ML-r2SCAN meta-GGA gives Al2PtIrCa (P4/nmm) a shear modulus of 37.2 GPa.
ML-r2SCAN meta-GGA gives La3Mg2S6 (C2/m) a shear modulus of 31.7 GPa.
ML-r2SCAN meta-GGA predicts that K2SiSb2 (P42/mnm) has a shear modulus of 8.5 GPa.
ML-r²SCAN+rVV10 predicts that MgKCsBr4 (P21/m) has a shear modulus of 5.4 GPa.
ML-r2SCAN meta-GGA gives La4Ga6O15 (C2/c) a shear modulus of 40.6 GPa.
ML-r2SCAN meta-GGA gives Al3LaO6 (R3) a shear modulus of 101 GPa.
ML-r2SCAN meta-GGA predicts that Sc4SbO16As3 (P-4m2) has a shear modulus of 70 GPa.
ML-r2SCAN meta-GGA predicts that Ni2CoHf3Si3 (P-62m) has a shear modulus of 105 GPa.
ML-r2SCAN meta-GGA gives BaSO4 (I-42m) a shear modulus of 16.5 GPa.
ML-r2SCAN meta-GGA predicts that Sc2RuSi (Fm-3m) has a shear modulus of 41.0 GPa.
ML-r2SCAN meta-GGA gives La8Sc3Ga2CuOs2 (Pmm2) a shear modulus of 19.6 GPa.
ML-r2SCAN meta-GGA gives Au8Ag3Cu2Zn10Sc8 (Pnma) a shear modulus of 34.3 GPa.